Estimates for ideal, clean interfaces

ML-r²SCAN+rVV10 gives tetragonal AlInP2(100) [zincblende (110)] deposited on tetragonal Dy2O2Te(103) a work of separation (WoS) of 1.01 J m⁻².